Calculated results with some random noise added

Task: estimate the approximate HSE06 result for a complex of the Y_Hf substitutional defect and Y occupying one Hf site at nearest-neighbour separation in HfO2 in Pca21.
Answer: binding energy at E_F = mid-gap -0.25 eV

Q: What does approximate HSE06 give for carbon substituting for oxygen in β-Ga2O3 in C2/m?
A: The energy of the +4/0 transition below the conduction band bottom is 2.04 eV.